Estimates, from a fitted model

// Fe0.2Co0.8As: ML-estimated bulk modulus K is 170 GPa
Under ambient conditions, KS2BrN2 (R-3) has an ML-estimated volume per atom of 22 Å³.
ML-estimated volume per atom of K2Cu6Si4As4O25 at 300 K: 12.36 Å³
The room-temperature ML-estimated bandgap for Ca0.89Zn0.11O is approximately 5.9 eV.
# ML-estimated fundamental band gap of CsTb9(Be2Se9)2: 1.7 eV
entry: CaIn2Ga2O7 | ML-estimated shear modulus | 34 GPa
Recall that the ML-estimated heat of formation of K2TcBr6 is -1.3 eV/atom.
Working with Fe0.33CoAg0.08S1.92? Remember its ML-estimated thermal conductivity is 2.43 W/(m K).
Ni13Si8As3, ML-estimated average atomic volume: 12.1 Å³ (RT)
Keep in mind that the ML-estimated enthalpy of formation of K2BeH4 is -0.31 eV/atom.
"Ta0.7Mn2.3","ML-estimated nanoindentation hardness","24 GPa"
Table 1. Selected properties of KNiPS3. ML-estimated nanoindentation hardness: 1.1 GPa